According to ML-r²SCAN, HfGaSi3 in I4mm has a bulk modulus of 115 GPa.

According to ML-r²SCAN, DyNi2Ga3 in P6/mmm, no. 191 has a bulk modulus of 129 GPa.